crystal & space group & case & method & remark & result \\
\hline
non-crystalline Ta$_{0.49}$Si$_{0.33}$Mg$_{0.18}$O$_{2.06}$ & - & - & ML-DFT (r2SCAN) & a learned potential made the glass & estimated band gap including tail states 3.80 eV \\
AcAl$_{3}$F$_{10}$Te & P6$_{3}$/mmc, No. 194 & - & ML-hybrid DFT (HSE06) & - & estimated electronic band gap 4.22 eV \\
GePtS$_{3}$ & C2/m, No. 12 & - & ML-r²SCAN+rVV10 & without LO-TO splitting & maximum zone-center phonon frequency (no LO-TO splitting) 437 cm^-1 \\
Al$_{2}$Bi$_{3}$Ga$_{3}$O$_{14}$Sn & Pnma, No. 62 & - & ML-r²SCANh & without LO-TO splitting & maximum zone-center phonon frequency (no LO-TO splitting) 877 cm^-1 \\
Th3Mo3Ge2Si9 & Pmma & - & ML-DFT (r2SCAN) & - & shear modulus of elasticity 97 GPa \\
CaCoO$_{6}$Ti$_{2}$ & P4$_{2}$mc, No. 105 & - & ML-r²SCAN+U and HSE06 & - & ε$_{s}$ 95 \\
CdTe (001) with a PdSn$_{3}$ overlayer & - & - & ML-r²SCAN with HSE06 band edges & this method failed a lab check & electron barrier height 0.35 eV \\
AsP$_{3}$Sn$_{2}$Zn$_{2}$ & C2, No. 5 & - & ML-r²SCAN+rVV10 & without LO-TO splitting & maximum zone-center phonon frequency (no LO-TO splitting) 346 cm^-1 \\
(40$\bar{3}$) Cu$_{2}$Se$_{4}$Tl$_{2}$U surface & C2/m, No. 12 & - & ML-r²SCAN+rVV10 & - & valence band maximum below the vacuum level 4.37 eV \\
interface between crystalline Nb$_{3}$Pt and amorphous HfSiO$_{4}$ & - & - & ML-DFT (r2SCAN) & a learned potential made the glass & rigid work of separation 2.32 J m-2 \\
3C-SiC (110) with a LaS overlayer & - & - & ML-r²SCAN with HSE06 band edges & this method failed a lab check & electron barrier height 0.77 eV \\
(0001) GeNdS$_{3}$ surface & R$\bar{3}$, No. 148 & - & ML-r²SCAN+rVV10 & - & γ$_{surf}$ 0.15 J m-2 \\
Al$_{4}$P$_{3}$Sb & P$\bar{4}$3m, No. 215 & P_Sb + Sb_P antisite pair, charge: 0 & ML-r²SCAN+rVV10 & - & swap energy ΔE$_{swap}$ for two nearby atoms -0.31 eV \\
Hf2Zn3Al & P63/mmc & - & ML-DFT (r2SCAN) & - & compression modulus 124 GPa \\
Hf$_{3}$LaN$_{5}$ & Cmcm, No. 63 & - & ML-hybrid DFT (HSE06) & - & estimated electronic band gap 0.89 eV \\
Rb$_{2}$Te (111) (Fm$\bar{3}$m) with a Mg (0001) (P6$_{3}$/mmc) overlayer & - & - & ML-r²SCAN+rVV10 with HSE06 band edges & this method failed a lab check & electron barrier height 1.04 eV \\
Ba$_{2}$O$_{8}$Si$_{3}$ & P2$_{1}$/c, No. 14 & tantalum substituting for silicon, in the growth limit that most favours this defect & ML-r²SCAN with HSE06 band edges & further charges may be stable & energy of defect formation with the Fermi level at the gap centre 0.95 eV \\
interface between ZrTi and amorphous SiO$_{2}$ & - & - & ML-DFT (r2SCAN) & a learned potential made the glass & rigid work of separation 3.36 J m-2 \\
BaCu$_{2}$Se$_{2}$ (001) (Pnma) with a LaB$_{6}$ (111) (Pm$\bar{3}$m) overlayer & - & - & ML-r²SCAN+rVV10 with HSE06 band edges & this method failed a lab check & electron barrier height 0.99 eV \\
Pb$_{2}$ZrTiO$_{6}$ (110) (I4mm) [perovskite (100)]/Ga$_{2}$O$_{3}$ (01$\bar{1}$2) (R$\bar{3}$c) interface & - & - & ML-r²SCAN+rVV10 with HSE06 band edges & - & hole barrier from the film into the substrate 1.17 eV \\
amorphous Si55Y45 oxide & - & - & ML-DFT (r2SCAN) & a learned potential made the glass & ΔE$_{f}$ -3.33 eV/atom \\
O$_{7}$Sb$_{2}$Zn$_{2}$ & C2/c, No. 15 & temperature: 300 K & ML-DFT (r2SCAN) & - & isotope-pure lattice thermal conductivity (LTC) 4.7 W m⁻¹ K⁻¹ \\
KTaO3/Sr0.5Pb0.5SnO3 on LaScO3(001) & - & - & an ML model of a dielectric-dependent hybrid + spin-orbit coupling & this method failed a lab check & electron barrier from the first layer into the second layer 0.11 eV \\
MgO$_{3}$Ti & R$\bar{3}$, No. 148 & nitrogen substituting for oxygen & ML-r²SCAN with HSE06 band edges & further charges may be stable & (1+/0) donor level above the valence band 1.96 eV \\
AlY on amorphous HfO2 & - & - & ML-DFT (r2SCAN) & a learned potential made the glass; this method failed a lab check & metal gate effective work function 3.31 eV \\
(001) N$_{2}$Sc$_{4}$Te$_{3}$ surface & P2$_{1}$/c, No. 14 & from the bulk band edges & ML-r²SCAN+rVV10 & - & valence band maximum below the vacuum level 5.31 eV \\
Ta with Ti in solid solution (550 K) & - & - & ML-DFT (r2SCAN) & - & Gibbs free energy of grain boundary segregation -0.41 eV \\
VIr$_{3}$ (111) (Pm$\bar{3}$m) with an YB$_{2}$ (10$\bar{1}$1) (P6/mmm) overlayer & - & - & ML-r²SCAN+rVV10 & this method failed a lab check & ideal work of separation (W$_{sep}$) 3.97 J m-2 \\
Pd$_{2}$PtRh$_{6}$Si$_{3}$ & Pnma, No. 62 & - & ML-DFT (r2SCAN) & - & shear modulus of elasticity 74 GPa \\
AgPb3SiSe4Cl3 & P63 & - & ML-hybrid DFT (HSE06) & - & estimated electronic band gap 2.81 eV \\
BiSbTe3 & P2/m & - & ML-DFT (r2SCAN) & - & E$_{f}$ -0.18 eV/atom \\
BiLuO$_{8}$V$_{2}$ & I$\bar{4}$m2, No. 119 & - & ML-B3LYP & - & estimated electronic band gap 4.24 eV \\